Estimated by a model fitted to DFT

{"formula": "monoclinic HfO2", "case": "nearest-neighbor pair of Y replacing a Hf atom and a Si atom occupying an O site", "xc": "surrogate HSE06", "remark": "shallow levels aren't counted", "thermodynamic charge transition level (+1/0) from the valence band [eV]": 3.17}